A machine-learned model estimated all of the following values to approximate the stated functional; they are not calculations or measurements. Some random noise has been added.

[ML-r2SCAN] The relaxed interfacial work of separation for a film of Os(0001) on Pd2Si(11-21) (Fe2P structure) with 7.5e14 atoms/cm² of Cl at the interface (remark: not checked against measurements) is about 0.3 J/m².
For a system consisting of the Cu_i defect next to substitutional Sb on the Al site in θ-Al2O3, the ML-HSE06 neutral-state binding energy is about 0.3 eV.
The ML-HSE06 prediction for the neutral-pair binding energy (positive when the pair is more stable than its separate neutral parts) of Si2N2O containing C substituting for O and a single Pt interstitial as nearest neighbours is about 5.26 eV.
Within ML-r2SCAN, the interface segregation energy (lowest-energy interface site minus semiconductor bulk site) for the Sc_i defect at the boundary between SiGe(110) and a film of AuCu (relaxed from COD 9004223) (remark: an idealized interface) comes to -3.0 eV.
Within ML-HSE06, the complex binding energy (sum of the two neutral formation energies minus that of the neutral pair) for the nearest-neighbour pair of one Zn atom in an interstitial position and one Mn atom in an interstitial position in Hf0.5Zr0.5O2 in hafnia's polar orthorhombic form, with Hf and Zr in alternate (001) planes comes to 0.4 eV.
The ML-HSE06 prediction for the interstitial binding energy (relative to the existing neutral cluster and a distant neutral interstitial, positive if bound) of Ge (Fd-3m) containing one Hf atom in an interstitial position attached to the dopant-decorated vacancy As3V is 2.5 eV.
The ML-r2SCAN+rVV10 functional places the work of adhesion (energy per area to part the interface into relaxed surfaces, leaving the impurity where the energy is lower) for Ag(001) in contact with Si-ended A15-type V3Si(111) across an interface containing a sheet density of 1.4e15 O atoms per cm² (remark: this method has passed no lab check, and failed one on pairs that react) at 1.0 J/m2.
The entry for an interstitial Zn atom placed at the NbIr3-on-Ge(110) interface (remark: an idealized interface) records the ML-r2SCAN best-site segregation energy (interface minus semiconductor interior) as about -2.63 eV.
For a system consisting of Hf at an interstitial site immediately neighbouring a single Hf atom replacing Si in SiC (F-43m), the ML-HSE06 pair binding energy (energy of the isolated neutral defects minus that of the neutral pair) is 0.4 eV.
For the interfacial dopant segregation energy of N on a host lattice site where WSi2 (MoSi2 type) meets Ge(110) (remark: an idealized interface), ML-r2SCAN yields -2.15 eV.
ML-HSE06 | the complex formed when Fe at an interstitial site joins a single N4V defect in silicon | trap binding energy (last interstitial only, all species neutral, positive if trapped) | 0.7 eV
Checked the ML-r2SCAN film-substrate work of separation (including relaxation, with the impurity remaining on the surface where it is more stable) for wurtzite-type GaN(10-10) coated with Nb(110), with O at 11.4 atoms per nm² at the boundary (remark: not checked against measurements) and got 0.8 J/m2.
The ML-r2SCAN+rVV10 number for the relaxed separation energy per unit area of the interface between Ag(111) and Hf-ended aluminium diboride-type HfB2(0001) containing 1.7e14 C atoms per square centimetre (remark: this method has passed no lab check, and failed one on pairs that react) is about 3.2 J/m².
Q: What is the ML-r2SCAN+rVV10 work of adhesion (energy per area to part the interface into relaxed surfaces, leaving the impurity where the energy is lower) for the Pd(001)-on-rock salt-type NbN(001) interface carrying Cl at a coverage of 0.31 ML (remark: this method has passed no lab check, and failed one on pairs that react)? A: about 0.8 J/m2.
With the ML-HSE06 functional, the pair binding strength (energy by which the neutral pair lies below its separate neutral constituents) for Ge on the W sublattice in the first coordination shell of substitutional Sn on the W site in monolayer WSe2 works out to 1.1 eV.
Checked the ML-HSE06 binding energy for Cu at an interstitial site immediately neighbouring an interstitial Nb atom in InP (F-43m) (remark: all defects neutral) and got 0.40 eV.
If you need the segregation energy (minimum dopant energy over interface sites minus its energy within the semiconductor) for HfZn2 (relaxed from COD 7221109) on Si(110) with the Se_Si substitutional defect at the interface (remark: an idealized interface), ML-r2SCAN gives -2.8 eV.
